Estimates for ideal, clean interfaces

ScPt(111) (Pm-3m)/Bi2Ru2O7(111) (Fd-3m) by ML-r²SCAN+rVV10 => work of separation 3.5 J/m2
YPt3(100) (Pm-3m)/LaYO3(100) (Pnma) by ML-r²SCAN+rVV10 (remark: this method failed a lab check: work of separation) => work of separation 1.7 J/m2